Estimated by a model fitted to DFT

estimated HSE gives the (Hfᵢ + Mo_Hf) complex in baddeleyite-type hafnium(IV) oxide a binding energy (positive if they attract) (between neutral defects) of 2.3 eV. ML-HSE predicts that the (S_O + O_La) complex in A-type lanthanum sesquioxide has a binding energy (positive if they attract) (Fermi level at mid-gap) of 2.16 eV.